Surrogate-model predictions

Compound, Space group, Case, Method, Result
o-HfO2, Pca21, nearest-neighbour configuration of Sc on the Hf sublattice and a single Br atom replacing O, ML-estimated HSE06, Fermi-level-dependent binding energy at mid-gap 0.59 eV
wurtzite GaN, P63mc, P at a site normally held by N and the Sn_Ga substitutional defect side by side, surrogate HSE06, binding energy (positive if they attract) (between neutral defects) -0.06 eV